At the ML-r2SCAN+rVV10 with HSE06 band edges level, a rhombohedral TlBiTe<sub>2</sub>(10-14)/cubic CuCl(111)A junction shows a valence offset (film less substrate) of 0.3 eV.
According to ML-r2SCAN+rVV10 with HSE06 band edges, R-3 MgTiO3(01-12) on I-4 ZnGa2S4(100) has a valence offset (film less substrate) of -0.4 eV.
At the ML-r2SCAN+rVV10 with HSE06 band edges level, an orthorhombic SrCO<sub>3</sub>(101)/tetragonal ZnIn<sub>2</sub>Se<sub>4</sub>(001) junction, fit 2 shows a valence offset (film less substrate) of -2.4 eV.
According to ML-r2SCAN+rVV10 with HSE06 band edges, a hexagonal CaTa<sub>4</sub>O<sub>11</sub>(10-12)/cubic RbCaF<sub>3</sub>(100) junction, fit 2 has a valence offset (film less substrate) of 2.5 eV.
According to ML-r2SCAN+rVV10 with HSE06 band edges, a cubic CsF(100)/trigonal Mg<sub>4</sub>Ta<sub>2</sub>O<sub>9</sub>(0001) junction has a valence offset (film less substrate) of -1.4 eV.
At the ML-r2SCAN+rVV10 with HSE06 band edges level, a tetragonal AlGaAs<sub>2</sub>(100) [zincblende (110)]/tetragonal InGaP<sub>2</sub>(100) [zincblende (110)] junction, fit 2 shows a valence offset (film less substrate) of 0.1 eV.
According to ML-r2SCAN+rVV10 with HSE06 band edges, a cubic BP(100)/monoclinic TaON(100) junction has a valence offset (film less substrate) of 2.3 eV.
At the ML-r2SCAN+rVV10 with HSE06 band edges level, a rhombohedral NaErS<sub>2</sub>(0001)/monoclinic LaNbO<sub>4</sub>(22-1) junction (remark: 4f levels left out) shows a valence offset (film less substrate) of 3.0 eV.